Neural-network predictions for possibly hypothetical materials

- VAu2 on c-BN(001): ML-r²SCAN interface energy 3.78 J/m²
- InGaP$_2$ (100) [zincblende (110)] on an InP (111)A substrate, fit 2: ML-r2SCAN+rVV10 (remark: this method failed a lab check) work of separation 1.24 J/m²
- C$_{36}$H$_{42}$O$_2$ (P$\bar{1}$), $\mathrm{S_{O}}$ center: ML-r2SCAN with HSE06 band edges (remark: further charges may be stable) transition level above valence band (+1/0) 0.30 eV
- As$_2$Te$_3$ (100)/Sc$_2$Se$_3$ (001), fit 2: ML-r2SCAN+rVV10 with HSE06 band edges valence offset (film less substrate) 0.06 eV
- CaB$_2$O$_4$(I), (031) slab, from the bulk band edges: ML-HSE06 ionization energy 7.85 eV
- Mg(MoO)$_2$(PO$_4$)$_2$ (C2): ML-HSE06 estimated band gap 1.24 eV
- BiIn2AlSe6 (C2/c): ML-r2SCAN+rVV10 bulk modulus 22.0 GPa
- ScRh$_3$ (110) on a Ge (100) substrate: ML-r2SCAN+rVV10 with HSE06 band edges (remark: this method failed a lab check) electron barrier 0.60 eV
- Zr$_7$In$_3$N$_2$ (010) (Cmmm): ML-BEEF-vdW, on RPBE's structures adsorption energy of H by BEEF-vdW -0.20 eV
- IrN$_2$ (P2$_1$/c), $\mathrm{Vac_{Ir}}$ center: ML-HSE06 (remark: further charges may be stable) transition level above valence band (0/-1) 0.68 eV
- ErAu on top of c-BN (110): ML-r²SCAN interface energy 2.64 J/m²
- CaPdAu$_6$ (301) (I4/mmm): ML-RPBE adsorption energy of CO by RPBE -0.87 eV
- Cd$_{11}$Mg$_4$PtTe$_{16}$ (I$\bar{4}$2m): ML-HSEsol formation energy -0.60 eV/atom
- bilayer Bi2S2O: ML-r2SCAN+rVV10 (remark: this method failed a lab check) work of separation 0.351 J/m²
- Mo (110)/Sn-terminated Zr$_2$SnC (0001) interface: ML-r2SCAN+rVV10 (remark: this method failed a lab check) work of separation 3.55 J/m²
- Ge–Sb–Se–S glass (8 at.% Ge, 13 at.% Sb, 64 at.% Se and 15 at.% S): ML-r2SCAN+D3 (remark: a learned potential made the glass) formation energy -0.05 eV/atom
- Ba$_4$Y$_9$Ga$_3$N$_3$ (P$\bar{3}$m1): ML-r2SCAN+rVV10 bulk modulus 41.3 GPa
- Nb (110) on a Bi$_2$Te$_2$Se (0001) substrate: ML-r2SCAN+rVV10 with HSE06 band edges (remark: this method failed a lab check) electron barrier -0.68 eV
- Nb–As–Sb–Te glass (6 at.% Nb, 40 at.% As, 22 at.% Sb and 32 at.% Te): ML-r²SCAN (remark: a learned potential made the glass) static dielectric constant 32.1
- CaMn4Ge6 (I-42m), (110) surface: ML-PBEsol work function 4.09 eV
- SnTa2O6 (C2/c), Sn migration by the interstitial mechanism, charge: 2, path: the easiest: ML-HSE06 on a learned potential's paths migration barrier 0.79 eV
- Nb–Fe–Zr–P glass (30 at.% Nb, 29 at.% Fe, 16 at.% Zr and 25 at.% P): ML-r²SCAN (remark: a learned potential made the glass) density 7.08 g/cm³
- BaLaCuTe$_3$ (001) (Cmcm): ML-r2SCAN+rVV10 surface energy 0.54 J/m2
- P4/nmm BiOCl(001) on Cmcm InPO4(010): ML-r2SCAN+rVV10 with HSE06 band edges valence offset (film less substrate) 1.32 eV
- PoS$_2$ (R$\bar{3}$m): ML-HSE06+D3 formation energy -0.04 eV/atom
- bilayer AgS: ML-r2SCAN+rVV10 (remark: this method failed a lab check) work of separation 0.379 J/m²
- Ti$_6$Al$_3$V$_2$Mo$_2$ (P2$_1$/m): ML-r²SCAN estimated band gap 0.00 eV
- RhO$_2$ on top of F-terminated diamond (001): ML-r2SCAN with HSE06 band edges (remark: this method failed a lab check) electron barrier 2.49 eV
- Ta$_2$Ni (101) on an Y$_5$Ge$_3$ (0001) substrate: ML-r2SCAN+rVV10 (remark: this method failed a lab check) work of separation 3.58 J/m²
- Sc$_2$LiAlO$_5$ (Cmc2$_1$): ML-r²SCAN static dielectric constant 16.1
- SrAg$_8$In$_4$ (I4/mmm): ML-r²SCAN plasma frequency 5.26 eV
- GaAlS2 (I-42d), Pt on Ga's site: ML-r2SCAN with HSE06 band edges (remark: further charges may be stable) transition level above valence band (+1/0) 0.55 eV